Estimated by a model fitted to DFT

At the ML-predicted r2SCAN+rVV10 level, RhSi(100) on top of Rb2S3(010) (remark: this method failed a lab check: work of separation) shows an ideal work of separation (W_sep) of 0.98 J/m^2.

According to ML-predicted r2SCAN+rVV10, layered boron nitride-type BN(0001) with an Au(001) overlayer (remark: this method failed its lab check) has a separation work of 0.48 J/m^2.

According to ML-predicted r2SCAN+rVV10, CaTiO3(001) with an Ag(111) overlayer (remark: this method failed a lab check: a work of adhesion's change between two substrates) has a separation work of 0.69 J/m^2.

At the ML-predicted r2SCAN+rVV10 level, CuMnAs(001) on top of CuS2(100) shows an ideal work of separation (W_sep) of 2.02 J/m^2.

According to ML-predicted r2SCAN+rVV10, ZnTiO3(10−14) with a W(110) overlayer (remark: this method failed a lab check: a work of adhesion's change between two substrates) has a separation work of 2.11 J/m^2.

According to ML-predicted r2SCAN+rVV10, P-62m TaN(10-10) on P6/mmm YCu5(10-10) has an ideal work of separation (W_sep) of 4.08 J/m^2.

According to ML-predicted r2SCAN+rVV10, Pt(111) on top of CaAg(001) has an ideal work of separation (W_sep) of 3.26 J/m^2.

At the ML-predicted r2SCAN+rVV10 level, Immm Ti3B4(001) on Pm-3m TlBr(110) (remark: this method failed a lab check: work of separation) shows an ideal work of separation (W_sep) of 1.13 J/m^2.

At the ML-predicted r2SCAN+rVV10 level, Pm-3m YPd3(100) on F-43m ZnTe(100) (remark: this method failed a lab check: work of separation) shows an ideal work of separation (W_sep) of 1.57 J/m^2.

According to ML-predicted r2SCAN+rVV10, Ni2In3(10-10) on top of Ta3B2(111) has an ideal work of separation (W_sep) of 4.08 J/m^2.

At the ML-predicted r2SCAN+rVV10 level, Im-3m Mo(100) on I4/mcm CoSn2(110) shows an ideal work of separation (W_sep) of 3.77 J/m^2.

At the ML-predicted r2SCAN+rVV10 level, Ta3B2(100) on top of NaBr(100) (remark: this method failed a lab check: work of separation) shows an ideal work of separation (W_sep) of 0.58 J/m^2.